Surrogate-model predictions

R-3m KPrTe₂(0001)/R3m InSe(0001) interface
functional: ML-estimated r2SCAN+rVV10
ideal work of separation (W_sep): 0.23 J/m^2

F-43m ZnSe(100)/R-3m NaInS₂(10-14) interface
functional: ML-estimated r2SCAN+rVV10
ideal work of separation (W_sep): 0.73 J/m^2

Cmcm NiB(111)/Pm-3m CoGa(110) interface
functional: ML-estimated r2SCAN+rVV10
ideal work of separation (W_sep): 3.38 J/m^2

F-43m CdSe(111)A/I-42d SiO₂(101) interface
functional: ML-estimated r2SCAN+rVV10
ideal work of separation (W_sep): 1.33 J/m^2

Im-3m Fe(110)/Fd-3m MgIn₂S₄(100) interface
functional: ML-estimated r2SCAN+rVV10
remark: this method failed a lab check: work of separation
ideal work of separation (W_sep): 1.85 J/m^2

P6₃/mmc Ti(10-11)/I-42d AgGaSe₂(110) interface
functional: ML-estimated r2SCAN+rVV10
remark: this method failed a lab check: work of separation
ideal work of separation (W_sep): 2.88 J/m^2

Pbam Ti₉Se₂(100)/Im-3m Fe(110) interface
functional: ML-estimated r2SCAN+rVV10
ideal work of separation (W_sep): 4.57 J/m^2

Cmcm NbB(001) on Pm-3m PrCd(110)
functional: ML-estimated r2SCAN+rVV10
ideal work of separation (W_sep): 2.79 J/m^2

P2₁/m Ir₄Si₅(001)/Pmmn Ag₃Sn(100) interface
functional: ML-estimated r2SCAN+rVV10
ideal work of separation (W_sep): 2.16 J/m^2

P-62m Pt2Ge(10-10) on Pnma Pt2Ge3(201)
functional: ML-estimated r2SCAN+rVV10
ideal work of separation (W_sep): 2.88 J/m^2

Pm-3m VTc(111)/Fd-3m YNi₂(100) interface
functional: ML-estimated r2SCAN+rVV10
ideal work of separation (W_sep): 3.93 J/m^2

Fm-3m YSe(100)/F-43m BeSe(100) interface
functional: ML-estimated r2SCAN+rVV10
remark: this method failed a lab check: work of separation
ideal work of separation (W_sep): 0.71 J/m^2

Pnma Ni₂Si(001)/P-3m1 MgBe₂N₂(0001) interface
functional: ML-estimated r2SCAN+rVV10
remark: this method failed a lab check: work of separation
ideal work of separation (W_sep): 1.52 J/m^2

Fm-3m TiN(100)/P-6m2 MoP(10-10) interface
functional: ML-estimated r2SCAN+rVV10
ideal work of separation (W_sep): 1.6 J/m^2

interface between Ta(110) and MoN-terminated MoN(11−20)
functional: ML-estimated r2SCAN+rVV10
remark: this method has passed no lab check, and failed one on pairs that react
separation work: 4.88 J/m^2

Pnma Cr₃C₂(001)/Pnnm RuSb₂(010) interface
functional: ML-estimated r2SCAN+rVV10
remark: this method failed a lab check: work of separation
ideal work of separation (W_sep): 2.45 J/m^2

Pbam Y4C5(010) on I-42d SiO2(110)
functional: ML-estimated r2SCAN+rVV10
remark: this method failed a lab check: work of separation
ideal work of separation (W_sep): 2.23 J/m^2

Fm-3m Ag(110)/F-43m ScPdSb(110) interface
functional: ML-estimated r2SCAN+rVV10
remark: this method failed a lab check: work of separation
ideal work of separation (W_sep): 1.75 J/m^2

P4/nmm Ta₂Se(001)/Pmmn RuB₂(001) interface
functional: ML-estimated r2SCAN+rVV10
ideal work of separation (W_sep): 1.47 J/m^2

P4/mbm KAlF₄(001)/Pnma Ba₃GeO(010) interface
functional: ML-estimated r2SCAN+rVV10
ideal work of separation (W_sep): 0.37 J/m^2

P6/mmm LaGa₂(10-12)/Fm-3m GeTe(110) interface
functional: ML-estimated r2SCAN+rVV10
remark: this method failed a lab check: work of separation
ideal work of separation (W_sep): 1.57 J/m^2

P63/mmc C(0001) on Fm-3m SrO(100)
functional: ML-estimated r2SCAN+rVV10
remark: this method failed a lab check: work of separation
ideal work of separation (W_sep): 0.37 J/m^2

P63/mmc Re(10-10) on Pmmn Cu3Sn(001)
functional: ML-estimated r2SCAN+rVV10
ideal work of separation (W_sep): 3.76 J/m^2

Cmcm ScGe(111)/Ibam SiS₂(110) interface
functional: ML-estimated r2SCAN+rVV10
remark: this method failed a lab check: work of separation
ideal work of separation (W_sep): 0.43 J/m^2

P6/mmm NbB₂(0001)/Pm-3m NdZn(100) interface
functional: ML-estimated r2SCAN+rVV10
ideal work of separation (W_sep): 3.7 J/m^2

P6₃/mmc AuSn(10-11)/Pm-3m CoGa(110) interface
functional: ML-estimated r2SCAN+rVV10
ideal work of separation (W_sep): 2.18 J/m^2

P-3m1 Nd₂O₂S(0001)/F-43m ZnS(110) interface
functional: ML-estimated r2SCAN+rVV10
ideal work of separation (W_sep): 0.65 J/m^2

Im-3m Cs(110) on Pnnm RuSb2(110)
functional: ML-estimated r2SCAN+rVV10
remark: this method failed a lab check: work of separation
ideal work of separation (W_sep): 1.09 J/m^2

R-3m RbSmS₂(0001)/R-3m TlErS₂(0001) interface
functional: ML-estimated r2SCAN+rVV10
ideal work of separation (W_sep): 0.77 J/m^2

I4/mcm Ta₂B(101)/C2/m Hf₂Te(001) interface
functional: ML-estimated r2SCAN+rVV10
ideal work of separation (W_sep): 2.62 J/m^2

P4₁2₁2 Ti₅Si₄(001)/P4/mcc TaTe₄(100) interface
functional: ML-estimated r2SCAN+rVV10
ideal work of separation (W_sep): 1.86 J/m^2

Pm-3m HfRu(110)/I4/mmm TaNi₂(112) interface
functional: ML-estimated r2SCAN+rVV10
ideal work of separation (W_sep): 4.42 J/m^2